# Estimates from a network trained on simulations for materials that may not exist

[ML-r²SCAN+rVV10] Al3AsTe6 in R3m, no. 160: effective mass of holes in the a–b plane = 0.55 m_0
[ML-r²SCAN+rVV10] Fr3Rb3PbCl8 in R-3m, no. 166: effective mass of holes in the a–b plane = 9.8 m_0
[ML-r2SCAN] La3Fe2AlO9 in P-3m1, no. 164: effective mass of holes in the a–b plane = 1.44 m_0
[ML-r2SCAN] GeTiO4 in I41/a, no. 88: effective mass of holes in the a–b plane = 2.58 m_0
[ML-r2SCAN] LiTlTcF6 in P-31c, no. 163: effective mass of holes in the a–b plane = 14.0 m_0
[ML-r²SCAN+rVV10] CsAlTeSe3 in I4/mcm, no. 140: effective mass of holes in the a–b plane = 1.36 m_0
[ML-r²SCAN+rVV10] CsKGa2Cl8 in R-3: effective mass of holes in the a–b plane = 11.7 m_0
[ML-r²SCAN+U] CaCl3 in P321, no. 150: effective mass of holes in the a–b plane = 11.3 m_0
[ML-r2SCAN] Np2H4S in R-3m, no. 166: effective mass of holes in the a–b plane = 5.2 m_0
[ML-r²SCAN+rVV10] ScHBr2 in P63/mmc, no. 194: effective mass of holes in the a–b plane = 1.31 m_0
[ML-r2SCAN] langasite-type La3Zn3Ge2SbO14: effective mass of holes in the a–b plane = 6.2 m_0
[ML-r2SCAN] Cs2PbF6 in P-3m1: effective mass of holes in the a–b plane = 14.0 m_0
[ML-r²SCAN+rVV10] Tl2Sb6BF17 in I4/m: effective mass of holes in the a–b plane = 5.5 m_0
[ML-r²SCAN+rVV10] SnGeBr3Cl3 in P-31c: effective mass of holes in the a–b plane = 1.99 m_0
[ML-r2SCAN] Y2Zn6Sb3CO17 in R3: effective mass of holes in the a–b plane = 9.0 m_0
[ML-r2SCAN] Rb3LaZn2O9 in P63/mmc: effective mass of holes in the a–b plane = 3.7 m_0